Predictions of a model fitted to DFT for possibly hypothetical materials (not first-principles results):

Formula & Symmetry & Case & Theory & Remark & mid-gap defect formation energy in the most favourable chemical-potential limit [eV] \\
\hline
triclinic Ti$_{6}$Sn$_{4}$Se$_{5}$S$_{5}$O$_{10}$ & No. 2 & Sb interstitial (Sb$_{i}$) & an ML model of the study of a defect (r2SCAN+rVV10, against HSE06's band edges) & further charges may be stable & 1.36 \\